Machine-learning estimates, not calculations

compound  method  work of interfacial separation [J/m2]
β′-TaRu(110)/tetragonal Zr<sub>2</sub>Si(101)  ML-r²SCAN+rVV10  4.38